Crystal & Functional & Remark & Result \\
\hline
interface of β-Al$_{0.5}$In$_{0.25}$Ga$_{1.25}$O$_{3}$ with β-AlGaO$_{3}$, strained to β-Al$_{0.25}$Ga$_{1.75}$O$_{3}$ (001) & an ML model of a dielectric-dependent hybrid+SOC & this method failed a lab check & VBM of β-Al$_{0.5}$In$_{0.25}$Ga$_{1.25}$O$_{3}$ relative to β-AlGaO$_{3}$ 0.19 eV \\
KNbO3/K0.5Ag0.5Ta0.25Sb0.75O3 on BiScO3(001) & an ML model of a dielectric-dependent hybrid+SOC & this method failed a lab check & VBM of KNbO$_{3}$ relative to K$_{0.5}$Ag$_{0.5}$Ta$_{0.25}$Sb$_{0.75}$O$_{3}$ 0.06 eV \\
β-Al1.25In0.25Ga0.5O3/β-Al0.75In0.5Ga0.75O3 on β-Ga2O3(001) & an ML model of a dielectric-dependent hybrid+SOC & this method failed a lab check & VBM of β-Al$_{1.25}$In$_{0.25}$Ga$_{0.5}$O$_{3}$ relative to β-Al$_{0.75}$In$_{0.5}$Ga$_{0.75}$O$_{3}$ -0.34 eV \\
interface of Ca$_{0.5}$Pb$_{0.5}$Zr$_{0.75}$Sn$_{0.25}$O$_{3}$ with PbSnO$_{3}$, strained to BaSnO$_{3}$ (001) & an ML model of a dielectric-dependent hybrid+SOC & this method failed a lab check & VBM of Ca$_{0.5}$Pb$_{0.5}$Zr$_{0.75}$Sn$_{0.25}$O$_{3}$ relative to PbSnO$_{3}$ 0.35 eV \\
interface of β-(In$_{0.25}$Ga$_{0.75}$)$_{2}$O$_{3}$ with β-Al$_{1.25}$In$_{0.5}$Ga$_{0.25}$O$_{3}$, strained to β-AlIn$_{0.25}$Ga$_{0.75}$O$_{3}$ (001) & an ML model of a dielectric-dependent hybrid+SOC & this method failed a lab check & VBM of β-In$_{0.5}$Ga$_{1.5}$O$_{3}$ relative to β-Al$_{1.25}$In$_{0.5}$Ga$_{0.25}$O$_{3}$ 0.26 eV \\
interface of BiScO$_{3}$ with KNbO$_{3}$, strained to BaHf$_{0.25}$Ti$_{0.75}$O$_{3}$ (001) & an ML model of a dielectric-dependent hybrid+SOC & this method failed a lab check & VBM of BiScO$_{3}$ relative to KNbO$_{3}$ 0.52 eV \\
interface of β-AlGaO$_{3}$ with β-Al$_{1.5}$In$_{0.25}$Ga$_{0.25}$O$_{3}$, strained to β-Al$_{0.5}$Ga$_{1.5}$O$_{3}$ (001) & an ML model of a dielectric-dependent hybrid+SOC & this method failed a lab check & VBM of β-AlGaO$_{3}$ relative to β-Al$_{1.5}$In$_{0.25}$Ga$_{0.25}$O$_{3}$ 0.15 eV \\
β-Al0.75Ga1.25O3/β-Al0.75In0.25GaO3 on β-Al1.5In0.25Ga0.25O3(−201) & an ML model of a dielectric-dependent hybrid+SOC & this method failed a lab check & VBM of β-Al$_{0.75}$Ga$_{1.25}$O$_{3}$ relative to β-Al$_{0.75}$In$_{0.25}$GaO$_{3}$ -0.23 eV \\
interface of KTaO$_{3}$ with SrGeO$_{3}$, strained to KTa$_{0.25}$Nb$_{0.75}$O$_{3}$ (001) & an ML model of a dielectric-dependent hybrid+SOC & this method failed a lab check & VBM of KTaO$_{3}$ relative to SrGeO$_{3}$ -0.43 eV \\
interface of LaScO$_{3}$ with Ba$_{0.5}$Pb$_{0.5}$Hf$_{0.25}$Ge$_{0.75}$O$_{3}$, strained to LaAlO$_{3}$ (001) & an ML model of a dielectric-dependent hybrid+SOC & this method failed a lab check & VBM of LaScO$_{3}$ relative to Ba$_{0.5}$Pb$_{0.5}$Hf$_{0.25}$Ge$_{0.75}$O$_{3}$ -0.45 eV \\
interface of β-Al$_{0.25}$In$_{0.25}$Ga$_{1.5}$O$_{3}$ with β-Al$_{1.5}$In$_{0.25}$Ga$_{0.25}$O$_{3}$, strained to β-Ga$_{2}$O$_{3}$ (001) & an ML model of a dielectric-dependent hybrid+SOC & this method failed a lab check & VBM of β-Al$_{0.25}$In$_{0.25}$Ga$_{1.5}$O$_{3}$ relative to β-Al$_{1.5}$In$_{0.25}$Ga$_{0.25}$O$_{3}$ 0.31 eV \\
interface of KTa$_{0.25}$Sb$_{0.75}$O$_{3}$ with KTa$_{0.75}$Sb$_{0.25}$O$_{3}$, strained to PbZr$_{0.25}$Sn$_{0.75}$O$_{3}$ (001) & an ML model of a dielectric-dependent hybrid+SOC & this method failed a lab check & VBM of KTa$_{0.25}$Sb$_{0.75}$O$_{3}$ relative to KTa$_{0.75}$Sb$_{0.25}$O$_{3}$ -0.02 eV \\
interface of β-(In$_{0.25}$Ga$_{0.75}$)$_{2}$O$_{3}$ with β-AlGaO$_{3}$, strained to β-In$_{0.25}$Ga$_{1.75}$O$_{3}$ ($\bar{2}$01) & an ML model of a dielectric-dependent hybrid+SOC & this method failed a lab check & VBM of β-In$_{0.5}$Ga$_{1.5}$O$_{3}$ relative to β-AlGaO$_{3}$ 0.35 eV \\
interface of β-Ga$_{2}$O$_{3}$ with β-Al$_{0.25}$In$_{0.5}$Ga$_{1.25}$O$_{3}$, strained to β-Ga$_{2}$O$_{3}$ (001) & an ML model of a dielectric-dependent hybrid+SOC & this method failed a lab check & VBM of β-Ga$_{2}$O$_{3}$ relative to β-Al$_{0.25}$In$_{0.5}$Ga$_{1.25}$O$_{3}$ -0.19 eV \\
interface of KNb$_{0.5}$Sb$_{0.5}$O$_{3}$ with K$_{0.5}$Na$_{0.5}$Ta$_{0.25}$Nb$_{0.75}$O$_{3}$, strained to PrScO$_{3}$ (001) & an ML model of a dielectric-dependent hybrid+SOC & this method failed a lab check & VBM of KNb$_{0.5}$Sb$_{0.5}$O$_{3}$ relative to K$_{0.5}$Na$_{0.5}$Ta$_{0.25}$Nb$_{0.75}$O$_{3}$ -0.34 eV \\
BaZrO3/Sr0.5Pb0.5Zr0.25Hf0.75O3 on BaZrO3(001) & an ML model of a dielectric-dependent hybrid+SOC & this method failed a lab check & VBM of BaZrO$_{3}$ relative to Sr$_{0.5}$Pb$_{0.5}$Zr$_{0.25}$Hf$_{0.75}$O$_{3}$ -0.88 eV \\
interface of KTaO$_{3}$ with SrHfO$_{3}$, strained to LaAl$_{0.75}$In$_{0.25}$O$_{3}$ (001) & an ML model of a dielectric-dependent hybrid+SOC & this method failed a lab check & VBM of KTaO$_{3}$ relative to SrHfO$_{3}$ 0.04 eV \\
interface of β-Al$_{0.5}$In$_{0.5}$GaO$_{3}$ with β-AlGaO$_{3}$, strained to β-Ga$_{2}$O$_{3}$ (010) & an ML model of a dielectric-dependent hybrid+SOC & this method failed a lab check & VBM of β-Al$_{0.5}$In$_{0.5}$GaO$_{3}$ relative to β-AlGaO$_{3}$ 0.22 eV \\
β-In0.5Ga1.5O3/β-Al0.5In0.5GaO3 on β-Al0.25Ga1.75O3(010) & an ML model of a dielectric-dependent hybrid+SOC & this method failed a lab check & VBM of β-In$_{0.5}$Ga$_{1.5}$O$_{3}$ relative to β-Al$_{0.5}$In$_{0.5}$GaO$_{3}$ -0.17 eV \\
interface of Ba$_{0.5}$Pb$_{0.5}$HfO$_{3}$ with LaScO$_{3}$, strained to BaSnO$_{3}$ (001) & an ML model of a dielectric-dependent hybrid+SOC & this method failed a lab check & VBM of Ba$_{0.5}$Pb$_{0.5}$HfO$_{3}$ relative to LaScO$_{3}$ 0.39 eV \\
interface of β-(In$_{0.125}$Ga$_{0.875}$)$_{2}$O$_{3}$ with β-Al$_{1.25}$In$_{0.5}$Ga$_{0.25}$O$_{3}$, strained to β-In$_{0.5}$Ga$_{1.5}$O$_{3}$ (010) & an ML model of a dielectric-dependent hybrid+SOC & this method failed a lab check & VBM of β-In$_{0.25}$Ga$_{1.75}$O$_{3}$ relative to β-Al$_{1.25}$In$_{0.5}$Ga$_{0.25}$O$_{3}$ 0.14 eV \\
interface of β-Ga$_{2}$O$_{3}$ with β-(Al$_{0.75}$Ga$_{0.25}$)$_{2}$O$_{3}$, strained to β-Al$_{0.25}$In$_{0.25}$Ga$_{1.5}$O$_{3}$ (001) & an ML model of a dielectric-dependent hybrid+SOC & this method failed a lab check & VBM of β-Ga$_{2}$O$_{3}$ relative to β-Al$_{1.5}$Ga$_{0.5}$O$_{3}$ 0.28 eV \\
interface of Sr$_{0.5}$Pb$_{0.5}$TiO$_{3}$ with KTa$_{0.5}$Nb$_{0.5}$O$_{3}$, strained to Ca$_{0.5}$Pb$_{0.5}$Zr$_{0.5}$Ge$_{0.5}$O$_{3}$ (001) & an ML model of a dielectric-dependent hybrid+SOC & this method failed a lab check & VBM of Sr$_{0.5}$Pb$_{0.5}$TiO$_{3}$ relative to KTa$_{0.5}$Nb$_{0.5}$O$_{3}$ 1.06 eV \\
interface of Na$_{0.5}$Ag$_{0.5}$TaO$_{3}$ with AgTa$_{0.25}$Sb$_{0.75}$O$_{3}$, strained to KSbO$_{3}$ (001) & an ML model of a dielectric-dependent hybrid+SOC & this method failed a lab check & VBM of Na$_{0.5}$Ag$_{0.5}$TaO$_{3}$ relative to AgTa$_{0.25}$Sb$_{0.75}$O$_{3}$ -0.08 eV \\
interface of NaTaO$_{3}$ with BaTiO$_{3}$, strained to SrHf$_{0.75}$Sn$_{0.25}$O$_{3}$ (001) & an ML model of a dielectric-dependent hybrid+SOC & this method failed a lab check & VBM of NaTaO$_{3}$ relative to BaTiO$_{3}$ -0.30 eV \\
interface of LaGa$_{0.25}$Sc$_{0.75}$O$_{3}$ with SrZr$_{0.75}$Sn$_{0.25}$O$_{3}$, strained to KTaO$_{3}$ (001) & an ML model of a dielectric-dependent hybrid+SOC & this method failed a lab check & VBM of LaGa$_{0.25}$Sc$_{0.75}$O$_{3}$ relative to SrZr$_{0.75}$Sn$_{0.25}$O$_{3}$ 0.62 eV \\
interface of β-Al$_{1.25}$In$_{0.5}$Ga$_{0.25}$O$_{3}$ with β-Ga$_{2}$O$_{3}$, strained to β-Al$_{0.5}$In$_{0.5}$GaO$_{3}$ (010) & an ML model of a dielectric-dependent hybrid+SOC & this method failed a lab check & VBM of β-Al$_{1.25}$In$_{0.5}$Ga$_{0.25}$O$_{3}$ relative to β-Ga$_{2}$O$_{3}$ -0.20 eV \\
interface of K$_{0.5}$Ag$_{0.5}$Nb$_{0.75}$Sb$_{0.25}$O$_{3}$ with AgTaO$_{3}$, strained to La$_{0.5}$Y$_{0.5}$ScO$_{3}$ (001) & an ML model of a dielectric-dependent hybrid+SOC & this method failed a lab check & VBM of K$_{0.5}$Ag$_{0.5}$Nb$_{0.75}$Sb$_{0.25}$O$_{3}$ relative to AgTaO$_{3}$ -0.42 eV \\
BaTiO3/BiAl0.5Sc0.5O3 on La0.5Y0.5Ga0.25Sc0.75O3(001) & an ML model of a dielectric-dependent hybrid+SOC & this method failed a lab check & VBM of BaTiO$_{3}$ relative to BiAl$_{0.5}$Sc$_{0.5}$O$_{3}$ -0.48 eV \\
interface of β-(In$_{0.125}$Ga$_{0.875}$)$_{2}$O$_{3}$ with β-(Al$_{0.75}$Ga$_{0.25}$)$_{2}$O$_{3}$, strained to β-Al$_{0.75}$Ga$_{1.25}$O$_{3}$ ($\bar{2}$01) & an ML model of a dielectric-dependent hybrid+SOC & this method failed a lab check & VBM of β-In$_{0.25}$Ga$_{1.75}$O$_{3}$ relative to β-Al$_{1.5}$Ga$_{0.5}$O$_{3}$ 0.59 eV \\
interface of BiScO$_{3}$ with PbHfO$_{3}$, strained to AgNbO$_{3}$ (001) & an ML model of a dielectric-dependent hybrid+SOC & this method failed a lab check & VBM of BiScO$_{3}$ relative to PbHfO$_{3}$ 0.05 eV \\
Sr0.5Pb0.5HfO3/LaAl0.25Y0.75O3 on LaScO3(001) & an ML model of a dielectric-dependent hybrid+SOC & this method failed a lab check & VBM of Sr$_{0.5}$Pb$_{0.5}$HfO$_{3}$ relative to LaAl$_{0.25}$Y$_{0.75}$O$_{3}$ 0.67 eV \\